Ti3BC2 in Cmcm, (010) surface
functional: ML-r²SCAN
surface energy: 2.03 J/m2

Ba2 Bi4 Sn1 (103) surface in No. 139
functional: ML-r2SCAN+rVV10
surface energy: 0.47 J/m2